compound & symmetry & theory & predicted bandgap energy [eV] \\
\hline
SbTa4S8 & P63/mmc & ML-HSE06 & 0.00 \\